Machine-learning estimates, not calculations

Within ML-r²SCAN+rVV10, the Ir (111)/NbC (001) interface (remark: this method has passed no lab check, and failed one on pairs that react) is found to have a W_sep of 3.48 J m-2.
C2/m NbTe₂ (101̄) with a Fm3̄m HfN (100) overlayer was studied in ML-r²SCAN+rVV10, where its W_sep equals 0.96 J m-2.
Within ML-r²SCAN+rVV10, P6₃/mmc MgMoN₂ (0001) with a P6₃/mmc MoSe₂ (0001) overlayer is found to have a W_sep of 1.09 J m-2.
P6/mmm ZrB2(11-20) on Fm-3m Au(111) was studied in ML-r²SCAN+rVV10, where its W_sep equals 3.04 J m-2.
Within ML-r²SCAN+rVV10, P4₂/mnm MgH₂ (110) with a P6₃/mmc CuS (0001) overlayer (remark: this method failed a lab check: work of separation) is found to have a W_sep of 0.9 J m-2.
Within ML-r²SCAN+rVV10, P6₂22 CrSi₂ (101̄0) with an I4̄2d AgAlTe₂ (101) overlayer is found to have a W_sep of 1.47 J m-2.
P6̄2m Pd₂Si (0001) with a P6₃/mmc Tb (0001) overlayer was studied in ML-r²SCAN+rVV10, where its W_sep equals 3.78 J m-2.
P3̄m1 Ag₂F (011̄1) with an I4₁/amd Sn (110) overlayer was studied in ML-r²SCAN+rVV10, where its W_sep equals 1.33 J m-2.
Within ML-r²SCAN+rVV10, Fd3̄m HfMo₂ (100) with an Im3̄m Mo (110) overlayer is found to have a W_sep of 5.17 J m-2.
Within ML-r²SCAN+rVV10, Pm3̄m LuPd (100) with a P4/mmm TiAl (101) overlayer is found to have a W_sep of 3.13 J m-2.
Pm3̄m KTaO₃ (110) with a P6₂22 NbGe₂ (101̄0) overlayer was studied in ML-r²SCAN+rVV10 (remark: this method failed a lab check: work of separation), where its W_sep equals 1.63 J m-2.
Within ML-r²SCAN+rVV10, R32 Ni₃S₂ (101̄1) with a P6₂22 TaGe₂ (101̄0) overlayer is found to have a W_sep of 2.24 J m-2.
Within ML-r²SCAN+rVV10, Pnma CaTiO₃ (100) with a Cmcm BaPd (010) overlayer (remark: this method failed a lab check: work of separation) is found to have a W_sep of 0.85 J m-2.
R3̄m RbLuS₂ (101̄4) with an I4/mmm TaNi₂ (110) overlayer was studied in ML-r²SCAN+rVV10 (remark: this method failed a lab check: work of separation), where its W_sep equals 1.29 J m-2.
P63/mmc Tc(10-10) on Pm-3m TaIr3(110) was studied in ML-r²SCAN+rVV10, where its W_sep equals 4.98 J m-2.
Within ML-r²SCAN+rVV10, P4̄2₁c Pd₄Se (110) with an I4/m Hf₅Te₄ (110) overlayer is found to have a W_sep of 2.53 J m-2.
Pm3̄m ScRh₃ (110) with a Cmce Ga (001) overlayer was studied in ML-r²SCAN+rVV10, where its W_sep equals 4.12 J m-2.
P6/mmm SrPd₅ (0001) with a Pm3̄m TiIr₃ (111) overlayer was studied in ML-r²SCAN+rVV10, where its W_sep equals 4.35 J m-2.
Within ML-r²SCAN+rVV10, P6₃/mmc Cd (101̄0) with a Fd3̄m YPt₂ (110) overlayer is found to have a W_sep of 2.6 J m-2.
Fddd TiSi2(010) on C2/c Y2MoO6(110) was studied in ML-r²SCAN+rVV10 (remark: this method failed a lab check: work of separation), where its W_sep equals 1.08 J m-2.
Within ML-r²SCAN+rVV10, I4̄2d CdSnP₂ (110) with a Pnma LaInO₃ (100) overlayer is found to have a W_sep of 1.23 J m-2.
Within ML-r²SCAN+rVV10, Im-3m W(100) on Pa-3 PdSb2(110) is found to have a W_sep of 3.71 J m-2.
Within ML-r²SCAN+rVV10, Fm3̄m ThO₂ (111) with an I4₁md NbAs (001) overlayer (remark: this method failed a lab check: work of separation) is found to have a W_sep of 2.12 J m-2.
Pnma Ca₂Sn (001) with a Fm3̄m Cu (100) overlayer was studied in ML-r²SCAN+rVV10 (remark: this method failed a lab check: work of separation), where its W_sep equals 1.9 J m-2.